Crystal	Space group	Functional	Spin polarisation at Fermi level [%]
V₆CoPt	Pm3̄	ML-r2SCAN	14